These notes report only estimates from a machine-learned model of what the named methods would give, not calculations or measurements. Some random noise has been added.

The entry for a vacant O site as a nearest neighbour of the Au interstitial in ZnO records the ML-estimated HSE06 binding energy (energy released when two neutral defects form a neutral pair) as 4.0 eV.
We consider a single In atom replacing Ca and interstitial O side by side in CaF2 (Fm-3m), for which the ML-estimated HSE06 binding energy (cost of moving the two defects far apart, all species neutral) is 5.7 eV.
For the nearest-neighbour pair of the V_Si defect and the H-on-O substitution in Si2N2O, we find the ML-estimated HSE06 neutral complex binding energy to be 2.86 eV.
The ML-estimated HSE06 binding energy for Cu2O (Pn-3m) containing one W atom in an interstitial position and the Cr-on-Cu substitution as nearest neighbours (remark: all defects neutral) is 2.9 eV.
For a system consisting of a complex of N occupying one S site and a single W vacancy at nearest-neighbour separation in WS2 (P63/mmc), the ML-estimated HSE06 pair binding strength (energy by which the neutral pair lies below its separate neutral constituents) is -0.3 eV.
The ML-estimated HSE06 result for the binding energy (drop in energy from two distant neutral defects to one neutral pair) of Pd substituting for La with the V_La defect as its nearest neighbour in La2O3 is -0.9 eV.
At the ML-estimated HSE06 level, the neutral-pair binding energy for the Mn interstitial with Si on the S sublattice as its nearest neighbour in bulk 2H-WS2 is about 2.33 eV.
The ML-estimated HSE06 functional places the association energy (energy released on pairing, with all species neutral) for the 1NN complex of an extra Ta atom between lattice sites with F on the As sublattice in InGaAs2 (P-4m2) at 1.9 eV.
The short answer is that the ML-estimated HSE06 defect-pair binding energy for a vacancy left by a missing As atom adjacent to a single Cu atom replacing In in InGaAs2 (P-4m2) (remark: all defects neutral) is 0.7 eV.
With ML-estimated HSE06, the pair binding energy (energy of the isolated neutral defects minus that of the neutral pair) for an extra Pd atom between lattice sites as a nearest neighbour of a single Al atom replacing La in La2O3 (P-3m1) is 2.0 eV.
This section concerns the 1NN complex of As substituting for S with one Al atom in an interstitial position in bulk 2H-WS2, whose neutral-pair binding energy in ML-estimated HSE06 is 1.4 eV.
Q: What is the ML-estimated HSE06 binding energy (separated minus paired, all defects neutral) for the centre in quartz-type GeO2 resulting from the capture of an interstitial Ru atom by a single O vacancy? A: 3.0 eV.
ML-estimated HSE06 pairing energy (isolated neutral defects minus neutral pair, positive if bound) for a single Si atom replacing O with Ru occupying one Ti site as its nearest neighbour in TiO2 (P42/mnm): 1.7 eV.
The association energy (energy released on pairing, with all species neutral) that ML-estimated HSE06 assigns to the Mg-on-C substitution adjacent to the S interstitial in C (Fd-3m) is 7.0 eV.
ML-estimated HSE06 puts the pair binding energy (neutral charge states, negative if unbound) for an extra S atom between lattice sites adjacent to P substituting for N in cubic BN at 1.6 eV.
Density functional theory with ML-estimated HSE06 puts the neutral-pair binding energy for the Zn monovacancy and Pt occupying one Zn site side by side in zinc-blende ZnSe at about 1.7 eV.
Note on Hf at an interstitial site and substitutional In on the B site on neighbouring sites in cubic BN: pair binding strength (energy by which the neutral pair lies below its separate neutral constituents) with ML-estimated HSE06 is about 0.1 eV.
ML-estimated HSE06 | the nearest-neighbour pair of one Ta atom in an interstitial position and one C atom in place of a host O atom in bixbyite Sc2O3 | neutral-pair binding energy | about 5.94 eV
